crystal & functional & minimum interfacial distance [Å] \\
\hline
film of cubic Laves phase PrPt₂(100) on kesterite Cu₂ZnSnS₄(100) & ML-r2SCAN+rVV10 & 2.45 \\